All results below come from a machine-learned surrogate that estimates what the named method would give; none is a calculation or measurement. Some random noise has been added.

This section concerns a vacancy whose nearest neighbours include three Se in Ge with the Zn_i defect attached (remark: all defects neutral), whose interstitial-to-cluster binding energy in ML-HSE06 is 2.4 eV.
As for the vacancy-centred BiCV cluster in Ge (remark: all defects neutral), the total vacancy-dopant binding energy with ML-HSE06 comes out at 2.1 eV.
At the ML-r2SCAN level, the segregation energy per dopant atom for interstitial Ta where W5Si3 (W5Si3 type) meets Si(111) (remark: an idealized interface) is -2.8 eV.
For SiGe (F-43m) with a single Bi atom replacing Si sitting right next to interstitial Ag (remark: all defects neutral), ML-HSE06 gives the defect-defect binding energy as about 0.2 eV.
ML-r2SCAN puts the dopant segregation energy (positive if the dopant prefers the semiconductor interior to every interface site) for an interstitial F atom at the interface between RhBi and Si(001) (remark: an idealized interface) at -1.0 eV.
The short answer is that the ML-r2SCAN interfacial segregation energy for an interface between Hf2Au and SiGe(110) containing substitutional S on the Si site (remark: an idealized interface) is -3.77 eV.
For the segregation energy per dopant atom of Mn at an interstitial site at the plane of contact between IrO2 and Si(111) (remark: an idealized interface), ML-r2SCAN yields -1.96 eV.
ML-HSE06 puts the stepwise interstitial binding energy for the defect in silicon made by adding Ni at an interstitial site to the Zn4V complex (remark: all defects neutral) at 1.54 eV.
